Machine-learning estimates, not calculations

Calculations on a vanadium atom occupying a Si lattice site complexed with a Be atom occupying a Si lattice site in 4H-silicon carbide with ML-HSE06 (remark: shallow levels aren't counted) yield a double acceptor level (−/2−) above Ev of 1.96 eV. Calculations on a complex of a Nb atom occupying an Al site and a vacancy on the O site in alpha-Al2O3 in R-3c with ML-HSE06 (remark: shallow levels aren't counted) yield a transition level below conduction band (+4/+2) of 5.74 eV. Calculations on P interstitial with charge +1 in TiO2 (anatase) with estimated r2SCAN yield a hopping barrier for long-range diffusion of 1.42 eV. Calculations on the W-on-Zr substitution in the first coordination shell of a single Al atom replacing Zr in monoclinic ZrO2 with surrogate HSE06 yield a complex binding energy, Al_Zr(0) + W_Zr(+2) → Al_Zr–W_Zr(+2) of 0.36 eV.